1. a-Y$_{0.44}$Si$_{0.42}$Al$_{0.14}$O$_{1.71}$: ML-r²SCAN (remark: a learned potential made the glass) predicted band gap E$_g$ including band-tail states 4.61 eV
2. amorphous magnesium silicon tantalum oxynitride (Si/(Mg+Si+Ta) = 0.25, Ta/(Mg+Si+Ta) = 0.2, N/(N+O) = 0.21): ML-HSE (remark: a learned potential made the glass) predicted band gap E$_g$ including band-tail states 4.12 eV
3. a-Sb$_{0.16}$Se$_{0.84}$: ML-r²SCAN+D3 (remark: a learned potential made the glass) predicted E$_g$ (without band tails) 1.17 eV
4. amorphous As67Al33 oxide: ML-r²SCAN (remark: a learned potential made the glass) predicted band gap E$_g$ including band-tail states 3.51 eV
5. a-Si$_{0.4}$Ti$_{0.3}$Sr$_{0.3}$O$_{1.7}$: ML-r²SCAN (remark: a learned potential made the glass) predicted band gap E$_g$ including band-tail states 3.37 eV
6. a-As$_{0.11}$Sb$_{0.26}$S$_{0.63}$: ML-HSE (remark: a learned potential made the glass) predicted E$_g$ (without band tails) 2.29 eV
7. a-La$_{0.45}$Si$_{0.41}$Al$_{0.09}$Ti$_{0.05}$O$_{1.73}$: ML-r²SCAN (remark: a learned potential made the glass) predicted band gap E$_g$ including band-tail states 3.99 eV
8. a-Si$_{0.54}$Al$_{0.31}$Ta$_{0.15}$O$_{1.92}$: ML-r²SCAN (remark: a learned potential made the glass) predicted band gap E$_g$ including band-tail states 3.86 eV